Approximate values from a learned model for possibly hypothetical materials (not first-principles results):

[ML-HSE06+SOC] CdMgSe (Cd content 12.5%)–InAsSb (Sb content 6.25%) heterointerface, coherently strained to (110)-oriented InAs0.75P0.25: predicted band gap of Cd0.125Mg0.875Se = 3.04 eV
[ML-HSE06+SOC] InAlP (In content 81.25%)–In0.0625Al0.4375Ga0.5As0.375P0.625 heterointerface, coherently strained to (110)-oriented GaAs: predicted band gap of In0.8125Al0.1875P = 1.76 eV
[ML-HSE06+SOC] InGaAs (In content 93.75%)–InGaAs (In content 12.5%) heterointerface, coherently strained to (001)-oriented GaAs: predicted band gap of In0.9375Ga0.0625As = 0.353 eV
[ML-HSE06+SOC] InAlAs (In content 6.25%)–SiGe (Ge content 75%) heterointerface, coherently strained to (001)-oriented Si: predicted band gap of In0.0625Al0.9375As = 1.39 eV
[ML-HSE06+SOC] Zn0.4375Cd0.5625Se/GaAs0.0625Sb0.9375 on Zn0.375Cd0.625Se(001): predicted band gap of Zn0.4375Cd0.5625Se = 1.68 eV
[ML-HSE06+SOC] Cd0.8125Mg0.1875S0.375Se0.625–InAlAs (In content 68.75%) heterointerface, coherently strained to (001)-oriented Al0.75Ga0.25Sb: predicted band gap of Cd0.8125Mg0.1875S0.375Se0.625 = 1.76 eV
[ML-HSE06+SOC] InGaAs (In content 81.25%)–In0.5625Al0.1875Ga0.25As0.8125Sb0.1875 heterointerface, coherently strained to (001)-oriented GaAs: predicted band gap of In0.8125Ga0.1875As = 0.447 eV
[ML-HSE06+SOC] Ge–Si0.21875Ge0.75Sn0.03125 heterointerface, coherently strained to (001)-oriented Ge: predicted band gap of Ge = 0.71 eV
[ML-HSE06+SOC] ZnCdSe (Zn content 50%)–InAlAs (In content 18.75%) heterointerface, coherently strained to (001)-oriented In0.5Al0.5As: predicted band gap of Zn0.5Cd0.5Se = 1.72 eV
[ML-HSE06+SOC] Al0.25Ga0.75As0.875Sb0.125/Al0.125Ga0.875As0.25P0.75 on GaAs(001): predicted band gap of Al0.25Ga0.75As0.875Sb0.125 = 1.40 eV
[ML-HSE06+SOC] In0.1875Ga0.8125As0.75P0.25/In0.4375Ga0.5625As0.8125P0.1875 on GaAs(001): predicted band gap of In0.1875Ga0.8125As0.75P0.25 = 1.31 eV
[ML-HSE06+SOC] MgS0.125Se0.625Te0.25–InAs heterointerface, coherently strained to (001)-oriented InAs: predicted band gap of MgS0.125Se0.625Te0.25 = 2.92 eV